Sm3CuTcC2 (C2), (30-1) surface
functional: ML-r²SCAN
work function Φ: 2.97 eV

melt-quenched amorphous Ge81In19
functional: ML-r2SCAN+rVV10
remark: a learned potential made the glass
Young's modulus E: 69 GPa

ML molybdenum diselenide covered by amorphous Al0.7Nd0.3O1.5
functional: ML-r2SCAN with hybrid band edges
remark: a learned potential made the glass; this method failed a lab check; 4f levels left out
CBO (Al0.7Nd0.3O1.5 minus MoSe2): 2.46 eV

UCeNa2Cl8 (P2/m, monoclinic)
functional: ML-r2SCAN+U+rVV10
average electron effective mass: 20.2 m_0